Estimates for ideal, clean interfaces

Crystal, Theory, Remark, W_sep [J m⁻²]
CuAl2(110)/Rh(111) junction, surrogate r2SCAN+rVV10, -, 4.77
BaZrO3(110)/GdAlO3(100) junction, surrogate r2SCAN+rVV10, -, 1.79
TiRu(100)/W2C(111) junction, surrogate r2SCAN+rVV10, -, 4.76
LaRh(001)/Sr2SnS4(010) junction, surrogate r2SCAN+rVV10, this method failed a lab check: work of separation, 1.69
hexagonal Co(10-10)/Be(0001) junction, surrogate r2SCAN+rVV10, -, 4.19
FeAl6(001)/Ge2Sb2Te5(0001) junction, surrogate r2SCAN+rVV10, this method failed a lab check: work of separation, 0.91
Cu2ZnSnS4(100)/MoO3(100) junction, surrogate r2SCAN+rVV10, -, 0.29
film of In(101) on rhombohedral trifluoride-structured AlF3(11−20), surrogate r2SCAN+rVV10, this method failed a lab check: a work of adhesion's change between two substrates, 0.24
Li2Te(110)/ThNiSn(110) junction, surrogate r2SCAN+rVV10, -, 1.12
ScSb(100)/Fe(100) junction, surrogate r2SCAN+rVV10, -, 3.26
TiAl(001)/LaH2(110) junction, surrogate r2SCAN+rVV10, -, 1.71
GaAs(111)B/hexagonal ZnS(0001)B junction, surrogate r2SCAN+rVV10, -, 0.49
MoSi2(110)/Sr3Ti2O7(001) junction, surrogate r2SCAN+rVV10, this method failed a lab check: work of separation, 1.07
TaS2(0001)/LuPO4(100) junction, surrogate r2SCAN+rVV10, this method failed a lab check: work of separation, 0.34
Cu2CdGeSe4(001)/CuGaO2(01-12) junction, surrogate r2SCAN+rVV10, -, 0.59
film of Ce(111) on B-ended aluminium diboride-structured TiB2(0001), surrogate r2SCAN+rVV10, "this method has passed no lab check, and failed one on pairs that react", 4.98
Ta(110)/Ti2N(110) junction, surrogate r2SCAN+rVV10, -, 3.75
ErSb(100)/NaErS2(10-14) junction, surrogate r2SCAN+rVV10, this method failed a lab check: work of separation, 0.57
Hf5Si3(10-10)/HfW2(100) junction, surrogate r2SCAN+rVV10, -, 4.66
Ba3In2O6(001)/Sr3P4(100) junction, surrogate r2SCAN+rVV10, -, 0.58
DyH2(111)/RbLuS2(10-14) junction, surrogate r2SCAN+rVV10, this method failed a lab check: work of separation, 0.67
CaCd2Sb2(0001)/GaAs(111)B junction, surrogate r2SCAN+rVV10, -, 1.13
P63/mmc Ti(10-11) on P63/mmc Os(10-11), surrogate r2SCAN+rVV10, -, 6.64
LaSn3(100)/In(101) junction, surrogate r2SCAN+rVV10, -, 1.27
ferroelectric orthorhombic ZrO2(110)/CdZnTe2(100) [zincblende (110)] junction, surrogate r2SCAN+rVV10, -, 0.58
Ti5Se4(110)/YbSi2(11-20) junction, surrogate r2SCAN+rVV10, -, 1.2
BaAgP(0001)/GdNbO4(22-1) junction, surrogate r2SCAN+rVV10, -, 1.09
V2B3(010)/Sb(0001) junction, surrogate r2SCAN+rVV10, -, 2.05
P-31m Ta2N(11-2-1) on P63/mmc Be(10-10), surrogate r2SCAN+rVV10, -, 3.72
P4/mmm TaRu(101) on Fm-3m ThP(100), surrogate r2SCAN+rVV10, -, 2.61
Ag(100)/tetragonal HfO2(001) junction, surrogate r2SCAN+rVV10, this method failed a lab check: work of separation, 0.68
Pm-3m ZrRu(100) on Fm-3m K2PtCl6(110), surrogate r2SCAN+rVV10, this method failed a lab check: work of separation, 2.49